the (100) BaBiBSe₄ surface (C2/m) was studied in ML-r²SCAN+rVV10, where its valence band maximum below the vacuum level equals 5.31 eV.